Surrogate-model predictions for possibly hypothetical materials (not calculations)

We ran ML-HSE on a native O interstitial in hexagonal lithium aluminum oxide [#194] (remark: further charges may be stable) and found that its charge-state transition level (+1/0) referenced to the VBM is 1.08 eV. We ran ML-r2SCAN with HSE06's shift on non-crystalline Si-B-P-Zn-O (cation ratio Si:B:P:Zn = 62:24:9:5) (remark: a learned potential made the glass; this method failed a lab check) and found that its estimated optical gap E_opt from Tauc extrapolation is 7.07 eV.